Estimated by a model fitted to DFT

A Ti atom occupying a Hf site beside Mo replacing a Hf atom in monoclinic HfO2 was studied in ML-predicted HSE06 (remark: shallow levels aren't counted), where its ε(+2/+1) − E_V equals 2.67 eV.